Surrogate-model predictions

[surrogate r2SCAN+rVV10] rhombohedral CuAlO2 (01-12) on top of hexagonal BN (0001): interfacial work of separation = 0.38 J/m²
[surrogate r2SCAN+rVV10] P6322 Ni3N(11-21) on P63/mmc Ru(10-11): interfacial work of separation = 5.2 J/m²
[surrogate r2SCAN+rVV10] tetragonal NbRu (110) on top of cubic SrMg (100): interfacial work of separation = 2.59 J/m²
[surrogate r2SCAN+rVV10] orthorhombic perovskite SrNbO3 (100) on top of tetragonal SnO2 (100) (remark: this method failed a lab check: work of separation): interfacial work of separation = 3.19 J/m²
[surrogate r2SCAN+rVV10] hexagonal NbSi2 (0001) on top of body-centered cubic Nb (100): interfacial work of separation = 4.19 J/m²
[surrogate r2SCAN+rVV10] P63/mmc Zn(0001) on I41md NbAs(101): interfacial work of separation = 1.76 J/m²
[surrogate r2SCAN+rVV10] full-Heusler Co2MnGe (110) on top of rhombohedral NaInSe2 (10-14) (remark: this method failed a lab check: work of separation): interfacial work of separation = 1.2 J/m²
[surrogate r2SCAN+rVV10] MAX-phase Zr2InN (0001) on top of cubic PbS (110) (remark: this method failed a lab check: work of separation): interfacial work of separation = 2.9 J/m²
[surrogate r2SCAN+rVV10] wurtzite-derived Mg2PN3 (100) on top of cubic SrO (100): interfacial work of separation = 1.48 J/m²
[surrogate r2SCAN+rVV10] D019 Ti3Al (20-21) on top of 3C-Ag (110): interfacial work of separation = 2.73 J/m²
[surrogate r2SCAN+rVV10] Pmc21 AlInN2(100) [wurtzite (11-20)] on Fm-3m AgCl(110): interfacial work of separation = 1.36 J/m²
[surrogate r2SCAN+rVV10] Os (0001) deposited on Nb-terminated Nb2AlC (0001) (remark: this method has passed no lab check, and failed one on pairs that react): interfacial work of separation = 6.02 J/m²